Estimated by a model fitted to DFT

With surrogate HSE06, we obtain for a pair made of substitutional manganese on the gallium site and substitutional zinc on the gallium site (MnGa–ZnGa) in GaN (gallium nitride) a binding energy of the complex (positive = bound) for Mn(Ga)⁺ + Zn(Ga)⁻ ⇌ (Mn(Ga)-Zn(Ga))⁰ of 0.67 eV.
Calculations on interstitial Cu next to interstitial F in 3C-SiC (F-43m) with ML-HSE06 yield a binding energy of the complex (positive = bound) for neutral pair from neutral constituents of 3.14 eV.
Calculations on a pair made of substitutional rhenium on the aluminum site and substitutional rhenium on the aluminum site (ReAl–ReAl) in AlN (aluminum nitride) with ML-estimated HSE06 yield a binding energy of the complex (positive = bound) for Re(Al)⁻ + Re(Al)⁻ ⇌ (Re(Al)-Re(Al))²⁻ of 0.71 eV.
Calculations on a pair made of substitutional sodium on the zinc site and an interstitial nitrogen atom (Na(Zn)–Nᵢ) in ZnO (zinc oxide) with estimated HSE06 yield a binding energy of the complex (positive = bound) for Fermi energy at the conduction band edge of -0.34 eV.